monolayer BiOI on NiTe2 by ML-r2SCAN+rVV10 with HSE06 band edges (remark: this method failed a lab check) -> n-SBH -0.15 eV
monolayer WSi2N4 on Ni(111) by ML-r2SCAN+rVV10 with HSE06 band edges (remark: this method failed a lab check) -> n-SBH 0.78 eV
monolayer ZrS3 on IrO2(110) by ML-r2SCAN+rVV10 with HSE06 band edges (remark: this method failed a lab check) -> n-SBH 0.75 eV
vanadium nitride (100)/monolayer molybdenum diselenide junction by ML-r2SCAN+rVV10 with HSE06 band edges (remark: this method failed a lab check) -> n-SBH 0.34 eV
gold(110)/monolayer gallium selenide junction by ML-r2SCAN+rVV10 with HSE06 band edges (remark: this method failed a lab check) -> n-SBH 0.81 eV
copper(100)/monolayer titanium trisulfide junction by ML-r2SCAN+rVV10 with HSE06 band edges (remark: this method failed a lab check) -> n-SBH 0.20 eV
iridium(110)/monolayer antimonene junction by ML-r2SCAN+rVV10 with HSE06 band edges (remark: this method failed a lab check) -> n-SBH 0.96 eV
tungsten(111)/monolayer titanium trisulfide junction by ML-r2SCAN+rVV10 with HSE06 band edges (remark: this method failed a lab check) -> n-SBH 0.06 eV
cobalt disilicide (110)/monolayer platinum disulfide junction by ML-r2SCAN+rVV10 with HSE06 band edges (remark: this method failed a lab check) -> n-SBH 1.10 eV
titanium disulfide/monolayer molybdenum ditelluride junction by ML-r2SCAN+rVV10 with HSE06 band edges (remark: this method failed a lab check) -> n-SBH 1.42 eV
monolayer WS2 on Nb2CS2 by ML-r2SCAN+rVV10 with HSE06 band edges (remark: this method failed a lab check) -> n-SBH 1.76 eV
indium(101)/monolayer tin monoxide junction by ML-r2SCAN+rVV10 with HSE06 band edges (remark: this method failed a lab check) -> n-SBH 1.57 eV
tantalum(110)/monolayer MoSi2N4 junction by ML-r2SCAN+rVV10 with HSE06 band edges (remark: this method failed a lab check) -> n-SBH 0.61 eV
monolayer ZrNCl on NiSi2(110) by ML-r2SCAN+rVV10 with HSE06 band edges (remark: this method failed a lab check) -> n-SBH 0.27 eV
cobalt(0001)/monolayer zirconium disulfide junction by ML-r2SCAN+rVV10 with HSE06 band edges (remark: this method failed a lab check) -> n-SBH 0.41 eV
hafnium(0001)/monolayer platinum diselenide junction by ML-r2SCAN+rVV10 with HSE06 band edges (remark: this method failed a lab check) -> n-SBH 1.34 eV
monolayer SnSe2 on Cd(0001) by ML-r2SCAN+rVV10 with HSE06 band edges (remark: this method failed a lab check) -> n-SBH 0.02 eV
hafnium ditelluride/monolayer tungsten disulfide junction by ML-r2SCAN+rVV10 with HSE06 band edges (remark: this method failed a lab check) -> n-SBH 1.06 eV
Ti3C2Cl2/monolayer bismuth oxychloride junction by ML-r2SCAN+rVV10 with HSE06 band edges (remark: this method failed a lab check) -> n-SBH -0.02 eV
monolayer h-BN on Bi(01-12) by ML-r2SCAN+rVV10 with HSE06 band edges (remark: this method failed a lab check) -> n-SBH 2.90 eV
monolayer PtTe2 on Ru(10-10) by ML-r2SCAN+rVV10 with HSE06 band edges (remark: this method failed a lab check) -> n-SBH 1.10 eV
hafnium ditelluride/monolayer WSSe (Se side down) junction by ML-r2SCAN+rVV10 with HSE06 band edges (remark: this method failed a lab check) -> n-SBH 1.53 eV
monolayer phosphorene on Ti3C2Cl2 by ML-r2SCAN+rVV10 with HSE06 band edges (remark: this method failed a lab check) -> n-SBH 0.72 eV
ruthenium(10-10)/monolayer bismuth oxychloride junction by ML-r2SCAN+rVV10 with HSE06 band edges (remark: this method failed a lab check) -> n-SBH -0.29 eV
monolayer PdSe2 on RhTe2 by ML-r2SCAN+rVV10 with HSE06 band edges (remark: this method failed a lab check) -> n-SBH 1.22 eV
monolayer TiS3 on Ru(0001) by ML-r2SCAN+rVV10 with HSE06 band edges (remark: this method failed a lab check) -> n-SBH 0.09 eV
tantalum nitride (110)/monolayer tin monoxide junction by ML-r2SCAN+rVV10 with HSE06 band edges (remark: this method failed a lab check) -> n-SBH 1.80 eV
chromium(100)/monolayer arsenene junction by ML-r2SCAN+rVV10 with HSE06 band edges (remark: this method failed a lab check) -> n-SBH 1.20 eV
palladium(111)/monolayer WSSe (Se side down) junction by ML-r2SCAN+rVV10 with HSE06 band edges (remark: this method failed a lab check) -> n-SBH 1.27 eV
PdBi2/monolayer α-In2Se3 (tetrahedral indium down) junction by ML-r2SCAN+rVV10 with HSE06 band edges (remark: this method failed a lab check) -> n-SBH 0.13 eV
monolayer phosphorene on RuO2(110) by ML-r2SCAN+rVV10 with HSE06 band edges (remark: this method failed a lab check) -> n-SBH 0.35 eV
gold(100)/monolayer antimonene junction by ML-r2SCAN+rVV10 with HSE06 band edges (remark: this method failed a lab check) -> n-SBH 0.79 eV